Approximate values from a learned model for materials that may not exist (not first-principles results)

| formula | functional | free energy of segregation to grain boundaries [eV] |
|---|---|---|
| O in Pt at 850 K | ML-DFT (r2SCAN) | -0.46 |
| Sb in Ni at 700 K | ML-DFT (r2SCAN) | -0.73 |
| selenium in titanium at 450 K | ML-DFT (r2SCAN) | -0.60 |
| nitrogen in tantalum at 750 K | ML-DFT (r2SCAN) | -1.25 |
| Hg in Mo at 900 K | ML-DFT (r2SCAN) | -1.24 |
| Pd in Ti at 500 K | ML-DFT (r2SCAN) | -0.33 |
| rhenium in nickel at 500 K | ML-DFT (r2SCAN) | -0.15 |
| O in Cu at 500 K | ML-DFT (r2SCAN) | -0.87 |